ML-r2SCAN+rVV10 shifted to the HSE06 gap predicts that C10H12CdO8 (C2/c) has a Δn (long-wavelength limit) of 0.256.
ML-r2SCAN+rVV10 predicts that I41/amd Sn(110) on Fm-3m HfC(100) has a work function of the film minus that of the substrate of 0.30 eV.